# Learned estimates of DFT results for known or invented materials

Calculations on Cmcm BaPd(111) deposited on Pnma PtSi(100) with ML-r2SCAN+rVV10 (remark: this method failed a lab check) yield a work of separation of 2.32 J/m². With ML-r2SCAN+rVV10, we obtain for a (011)-oriented BaCeS$_3$ surface (Pnma, orthorhombic) (from the bulk band edges) an ionization energy of 5.31 eV.